{"formula": "Ga(010) on BiOCl(001) (matlockite structure)", "xc": "ML-r2SCAN+rVV10 with HSE06 band edges", "n-type barrier height [eV]": 0.15}
{"formula": "Fe7NiN2", "sg": "P4/mmm, no. 123", "xc": "ML-r²SCAN", "elastic shear modulus [GPa]": 76}
{"formula": "Bi3PSe3", "sg": "P21/m, no. 11", "case": "neutral vacant Se site, μ_Se at the Se-rich limit", "xc": "ML-r²SCAN", "formation energy [eV]": 1.30}
{"formula": "Fe2B2ClO4F", "sg": "P-3m1", "xc": "ML-r2SCAN+U", "mh* [mₑ]": 19.3}
{"formula": "Tl5NpO6", "sg": "C2/m, no. 12", "case": "Y atom occupying a Tl lattice site", "xc": "ML-HSE", "remark": "further charges may be stable", "ε(+1/0) − Ev [eV]": 1.60}
{"formula": "Rb4Ti8VO19", "sg": "P3m1, no. 156", "case": "(0001) surface plane", "xc": "ML-r²SCAN", "ionisation energy [eV]": 1.44}
{"formula": "CeCu2Cl6", "sg": "R3, no. 146", "xc": "ML-r2SCAN+rVV10", "mh* [mₑ]": 11.3}
{"formula": "Ti2VO5(OH)", "sg": "P21/c, no. 14", "xc": "ML-r2SCAN+U", "remark": "without LO-TO splitting", "top zone-centre optical mode [cm-1]": 2836}
{"formula": "Na2CuMnO4", "sg": "Cm, no. 8", "xc": "ML-r2SCAN+U", "elastic shear modulus [GPa]": 39.1}
{"formula": "Bi2S3(100) [Pnma] contacted by Zr5Al3C(10-10) [P63/mcm]", "xc": "ML-r2SCAN+rVV10 with HSE06 band edges", "remark": "this method failed a lab check", "n-type barrier height [eV]": -0.03}
{"formula": "Nb2B3Sb", "sg": "Imma, no. 74", "xc": "ML-r²SCAN", "estimated band gap [eV]": 0.00}
{"formula": "LiNiAsO4", "sg": "P4122, no. 91", "xc": "ML-r2SCAN+U", "formation energy per atom [eV per atom]": -1.71}
{"formula": "MgTi2O2(PO4)2", "sg": "P21/c, no. 14", "case": "Al atom occupying a Ti lattice site", "xc": "ML-HSE", "remark": "further charges may be stable", "ε(+1/0) − Ev [eV]": 1.06}
{"formula": "Zr2Si on AlN(0001)", "xc": "ML-r²SCAN", "interfacial energy [J m⁻²]": 1.99}
{"formula": "NbAl3 on In2AsP(001)", "xc": "ML-r2SCAN with HSE06 band edges", "remark": "this method failed a lab check", "n-type barrier height [eV]": -0.14}
{"formula": "a-SiO2/a-HfO2 (oxide layer: 75% Ge + 25% Tc)", "xc": "ML-r²SCAN", "remark": "a learned potential made the glass; this method failed a lab check; the HfO2 is largely crystalline", "ΔVT [V]": -0.177}
{"formula": "a-SiO2/a-HfO2 (oxide layer: 75% Al + 25% P)", "xc": "ML-r²SCAN", "remark": "a learned potential made the glass; this method failed a lab check; the HfO2 is largely crystalline", "ΔVT [V]": 0.055}
{"formula": "P63/mmc NbSe2(0001) on Fm-3m Rb2TeCl6(111)", "xc": "ML-r2SCAN+rVV10 with HSE06 band edges", "remark": "this method failed a lab check", "n-type barrier height [eV]": 2.15}
{"formula": "magnesium dititanate", "sg": "Cmcm, no. 63", "case": "(023) surface plane", "xc": "ML-r²SCAN", "ionisation energy [eV]": 7.06}
{"formula": "La4NiRh", "sg": "P21, no. 4", "case": "(10-2) surface plane", "xc": "ML-r²SCAN", "vacuum work function [eV]": 2.65}
{"formula": "Cu(111) deposited on W5Si3(101)", "xc": "ML-r2SCAN+rVV10", "remark": "this method failed a lab check", "W_sep [J m⁻²]": 3.55}
{"formula": "Sr2BeSb2", "sg": "I-42d", "xc": "ML-r2SCAN+rVV10", "formation energy per atom [eV per atom]": -0.86}
{"formula": "a-Se40Si26Ge23Te11", "xc": "ML-r2SCAN+D3", "remark": "a learned potential made the glass", "estimated electronic gap not counting tail states [eV]": 1.55}
{"formula": "ScRh2Ge2", "sg": "I4/mmm, no. 139", "xc": "ML-r²SCAN", "estimated band gap [eV]": 0.00}
{"formula": "crystalline MoTa on amorphous Al2O3", "xc": "ML-r²SCAN", "remark": "a learned potential made the glass; this method failed a lab check", "gate electrode EWF [eV]": 4.15}
{"formula": "Sr2YZrAs4", "sg": "P2/m, no. 10", "xc": "ML-r2SCAN+rVV10", "elastic shear modulus [GPa]": 37.0}
{"formula": "La2AsP", "sg": "R-3m, no. 166", "case": "(0001) surface plane", "xc": "ML-r2SCAN+rVV10", "specific surface energy [J m⁻²]": 1.56}
{"formula": "SrYb7Si7F53", "sg": "P21", "xc": "ML-r²SCAN", "remark": "without LO-TO splitting", "top zone-centre optical mode [cm-1]": 824}
{"formula": "KAg5ICl13", "sg": "Pca21", "xc": "ML-r2SCAN+rVV10", "estimated band gap [eV]": 0.20}
{"formula": "OsRh on amorphous Al2O3", "xc": "ML-r²SCAN", "remark": "a learned potential made the glass", "ideal work of separation with unrelaxed surfaces [J m⁻²]": 1.45}
{"formula": "TiRh", "sg": "Cmmm, no. 65", "case": "(010) surface plane", "xc": "ML-RPBE", "E_ads(H) from RPBE [eV]": -0.38}
{"formula": "Fe3Ge2O8", "sg": "Pnnm, no. 58", "xc": "ML-r2SCAN+U and HSE06", "static k value": 11.5}